These calculated values have been blurred a little, so none is exact

2H-MoS$_2$ (P6$_3$/mmc), C-N pair (C$_\text{S}$–N$_\text{S}$) by approximate DFT-HSE06 -> binding energy of the complex (isolated defects minus complex) for neutral defects 0.3 eV
corundum (Al$_2$O$_3$), Mg-Si pair (Mg$_\text{Al}$–Si$_\text{Al}$) by approximate DFT-HSE06 (remark: some electrons of Mg_Al–Si_Al(-4) may be the host's own) -> (2-/4-) CTL above the VBM 7.81 eV
Si, Ge-Se pair (Ge$_\text{Si}$–Se$_\text{Si}$) by approximate DFT-HSE06 -> binding energy of the complex (isolated defects minus complex) for Ge$_\text{Si}^{0}$ + Se$_\text{Si}^{0}$ -> (Ge$_\text{Si}$–Se$_\text{Si}$)$^{0}$ 0.06 eV
aluminum nitride (AlN), Ge-Li pair (Ge$_\text{Al}$–Li$_\text{Al}$) by approximate DFT-HSE06 -> binding energy of the complex (isolated defects minus complex) for Fermi energy at the conduction band edge -0.56 eV